According to ML-r²SCAN shifted to the HSE06 gap, TlF2 (space group I4/mmm) has an ordinary-ray index of refraction at a wavelength of 589 nm of 1.8.